Estimates, from a fitted model

Columns: ML-estimated volume per atom [Å³]; ML-estimated hardness [gigapascals]; ML-estimated enthalpy of formation [eV atom⁻¹]; ML-estimated volume modulus [GPa]
Yb₅Sn₄, 28.2 2.2 -0.75 52
KMgVO₄, 15.10 4.2 -2.66 51
MnAuCOCl4, 23.6 1.2 -0.89 14
ZrAl₄Si₂Rh, 16.38 7.5 -0.63 120
Sr₈P₂Se₂I₁₂O₁₁, 26.9 1.9 -2.05 32
Ge₃PO₄F₃, 16.38 3.5 -2.05 11
KH₆C₆LuIO₄, 13.92 1.9 -0.89 16
Na₂SiGe₂H₂O₈, 12.01 4.2 -2.09 50
Cs₂PtO₃, 22.2 2.9 -1.22 34
FeGaO(PO₄), 12.53 5.6 -2.25 80
K₂NaAs₇, 29.0 1.5 -0.36 17
Na₂Ti₃O, 17.46 2.7 -0.92 62
Tl₅Co₂S₅, 24.5 0.79 -0.41 27
Hf₃GaN, 16.40 9 -1.09 170
Pr₃.₉Rh₀.₁O₇, 14.98 8 -3.44 150
NiPd₄Pt₅, 14.48 1.4 -0.03 240
H₁₀C₂SeO₃F₂, 9.23 0.9 -0.91 16
Mg₁₈Bi₃Te₁₆P, 31.4 1.4 -0.90 35
B₂₀AsH₁₃Br₂ [P1̄, no. 2], 11.30 3.4 -0.22 20
Pr₂Fe₁₄Ga [P4₂/mnm, no. 136], 14.44 5.4 -0.06 110
YHCl, 18.30 2.9 -1.62 40
RbSiB3O7 [Pna21], 12.22 10 -2.80 56
Sc3Dy3Ni7In5, 18.31 5.3 -0.54 100
Tb₄Ir₃Os, 19.95 4.7 -0.64 140
Ga₂FePd, 13.72 4.0 -0.40 150
TiGeSe₄, 22.9 2.4 -0.77 34
Nb₉As₇Ni [P6̄, no. 174], 16.69 7.8 -0.65 180
NdH₄Si₆N₂O₇, 13.18 6.1 -2.11 40
Eu3Cd2As4 [C2/m], 26.3 3.0 -1.00 51
K₄NiTeO₆, 15.77 2.4 -1.67 57
KCa7Si6BiO21, 13.56 6.6 -3.14 90
Ag4Mn2P2O7F6 [P2/c], 13.00 2.7 -2.00 60